{"compound": "YBiCa2O6", "space_group": "R3", "method": "ML-r2SCAN", "highest figure of merit for piezoelectric energy harvesting [GPa]": 1.28}
{"compound": "Li6Fe7B3H18F14", "space_group": "P3m1", "method": "ML-HSE06", "linear birefringence": 0.366}
{"compound": "Sc3IrGa5", "space_group": "P-62m", "method": "ML-r2SCAN", "optical absorption per unit volume of a small spherical particle in water between 400 and 700 nm [μm²/μm³]": 11.3}
{"compound": "Ni5S3", "space_group": "Cmmm", "method": "ML-r2SCAN", "total density of states (TDOS) at E_F [per eV per atom]": 0.70}